Machine-learning estimates, not calculations

Cmcm YSi(001) on P4/mmm CuAu(001) by ML-estimated r²SCAN+rVV10 => work of separation W<sub>sep</sub> 2.92 J m-2
Fm-3m Cu(110) on Pm-3n Nb3Sn(100) by ML-estimated r²SCAN+rVV10 => work of separation W<sub>sep</sub> 3.54 J m-2
β-Mg<sub>2</sub>V<sub>2</sub>O<sub>7</sub>(001) covered by hexagonal Hf<sub>2</sub>S(0001) by ML-estimated r²SCAN+rVV10 (remark: this method failed a lab check: work of separation) => work of separation W<sub>sep</sub> 3.13 J m-2
P6422 TaSi2(10-10) on Pnma LaLuO3(100) by ML-estimated r²SCAN+rVV10 (remark: this method failed a lab check: work of separation) => work of separation W<sub>sep</sub> 1.99 J m-2
rhombohedral Ga<sub>2</sub>O<sub>3</sub>(01-12) covered by A15 Nb<sub>3</sub>Au(100) by ML-estimated r²SCAN+rVV10 (remark: this method failed a lab check: work of separation) => work of separation W<sub>sep</sub> 3.1 J m-2
MAX-phase Ti<sub>2</sub>GaN(0001) covered by A15 Nb<sub>3</sub>Au(100) by ML-estimated r²SCAN+rVV10 => work of separation W<sub>sep</sub> 4.68 J m-2
CsCl-type TlCl(110) covered by monoclinic Nb<sub>2</sub>Se(001) by ML-estimated r²SCAN+rVV10 (remark: this method failed a lab check: work of separation) => work of separation W<sub>sep</sub> 0.52 J m-2
orthorhombic CaH<sub>2</sub>(011) covered by tetragonal Hf<sub>5</sub>Te<sub>4</sub>(110) by ML-estimated r²SCAN+rVV10 (remark: this method failed a lab check: work of separation) => work of separation W<sub>sep</sub> 0.94 J m-2
orthorhombic Na<sub>2</sub>PtO<sub>2</sub>(001) covered by hexagonal Ti<sub>5</sub>Si<sub>3</sub>(10-10) by ML-estimated r²SCAN+rVV10 (remark: this method failed a lab check: work of separation) => work of separation W<sub>sep</sub> 2.27 J m-2
monoclinic NbSb<sub>2</sub>(10-1) covered by rhombohedral SrSn<sub>2</sub>As<sub>2</sub>(0001) by ML-estimated r²SCAN+rVV10 => work of separation W<sub>sep</sub> 0.59 J m-2
P21/c Pd7Se2(001) on Pmmn CuTe(001) by ML-estimated r²SCAN+rVV10 => work of separation W<sub>sep</sub> 1.02 J m-2
tetragonal PdHg(110) covered by trigonal TiTe<sub>2</sub>(0001) by ML-estimated r²SCAN+rVV10 => work of separation W<sub>sep</sub> 0.84 J m-2
cubic GaAs(111)B covered by trigonal HfTe<sub>2</sub>(0001) by ML-estimated r²SCAN+rVV10 (remark: this method failed a lab check: work of separation) => work of separation W<sub>sep</sub> 0.43 J m-2
P63/mmc Ti2GaN(10-10) on Pnma PtSi(101) by ML-estimated r²SCAN+rVV10 => work of separation W<sub>sep</sub> 2.08 J m-2
orthorhombic Ba<sub>5</sub>Sb<sub>4</sub>(201) covered by fcc Cu(111) by ML-estimated r²SCAN+rVV10 (remark: this method failed a lab check: work of separation) => work of separation W<sub>sep</sub> 1.5 J m-2
tetragonal TiH<sub>2</sub>(101) covered by tetragonal Cr<sub>5</sub>B<sub>3</sub>(101) by ML-estimated r²SCAN+rVV10 => work of separation W<sub>sep</sub> 3.93 J m-2
orthorhombic InS(100) covered by tetragonal Cu<sub>2</sub>S(101) by ML-estimated r²SCAN+rVV10 => work of separation W<sub>sep</sub> 0.79 J m-2
cubic CoSi<sub>2</sub>(111) covered by cubic YH<sub>2</sub>(111) by ML-estimated r²SCAN+rVV10 => work of separation W<sub>sep</sub> 2.75 J m-2
orthorhombic CaSO<sub>4</sub>(010) covered by orthorhombic Mo<sub>2</sub>C(111) by ML-estimated r²SCAN+rVV10 (remark: this method failed a lab check: work of separation) => work of separation W<sub>sep</sub> 0.69 J m-2
hexagonal CuScO<sub>2</sub>(10-10) covered by hexagonal Pd<sub>2</sub>Si(0001) by ML-estimated r²SCAN+rVV10 (remark: this method failed a lab check: work of separation) => work of separation W<sub>sep</sub> 1.18 J m-2
trigonal Ti<sub>2</sub>O(0001) covered by cementite-type Cr<sub>3</sub>C(011) by ML-estimated r²SCAN+rVV10 => work of separation W<sub>sep</sub> 5.46 J m-2
cubic TmAu(110) covered by cubic Mo<sub>3</sub>Ge(110) by ML-estimated r²SCAN+rVV10 => work of separation W<sub>sep</sub> 3.42 J m-2
Pt3Sn(111) on SnO2(100) (rutile structure) by ML-estimated r²SCAN+rVV10 (remark: this method failed a lab check: a work of adhesion's change between two substrates) => work of separation W<sub>sep</sub> 1.26 J m-2
monoclinic NbTe<sub>2</sub>(20-1) covered by fcc Ni(111) by ML-estimated r²SCAN+rVV10 => work of separation W<sub>sep</sub> 1.63 J m-2